To the reader: each result here is what a machine-learned model estimates the named functional would give, not a calculation or measurement. Some random noise has been added.

Estimated r2SCAN puts the relaxed work of adhesion for CoAl(110) in contact with WSi-ended W5Si3-type W5Si3(110) across an interface containing 3.0 atoms/nm² of S (remark: not checked against measurements) at 2.3 J/m2.
With estimated r2SCAN+rVV10, the work of separation after relaxation for an interface holding Cl at an areal density of 12.0 nm^-2 between Cd(0001) and B-ended CuAl2-type Ta2B(001) (remark: this method has passed no lab check, and failed one on pairs that react) is 0.5 J/m².
The estimated r2SCAN result for the segregation energy per atom (most stable interface position minus a position inside the semiconductor) of the TiSi2/Ge(001) interface with interstitial vanadium (remark: an idealized interface) is -3.2 eV.
In the estimated HSE06 description of silicon containing interstitial Ag attached to a vacancy with one Zn on neighbouring lattice sites, the sequential binding energy (energy with which the preformed neutral cluster holds one further neutral interstitial) is 4.3 eV.
Note on ZrO2-ended BaZrO3(001) (cubic perovskite structure) coated with Os(0001), with Si at 0.41 monolayer coverage at the boundary (remark: not checked against measurements): work of separation (relaxed separated slabs minus the joined interface, per unit area, with the impurity on its preferred side) with estimated r2SCAN is 0.92 J/m2.
The entry for the first-neighbour pair formed by Ga occupying one Ti site and one Mo atom in an interstitial position in TiO2 (P42/mnm) records the estimated HSE06 pair stabilization energy (energy saved by combining two neutral defects into a neutral complex) as 3.3 eV.
Within estimated r2SCAN, the work of separation for Ta(110)/MoSi2(001) (molybdenum disilicide structure) with 5.4 atoms/nm² of Mg between film and substrate (remark: not checked against measurements) comes to about 2.8 J/m2.
In the case of CuPd(110) on WO2(100) (tugarinovite structure) with S at an areal density of 13.5 nm^-2 trapped beneath the film (remark: this method has passed no lab check, and failed one on pairs that react), the work of separation (relaxed, with the impurity staying on whichever surface gives the lower energy) from estimated r2SCAN+rVV10 is 1.8 J/m².
The estimated r2SCAN result for the interfacial dopant segregation energy of As substituting for Si in the interfacial region of Ca (fcc)/Si(001) (remark: an idealized interface) is -1.67 eV.
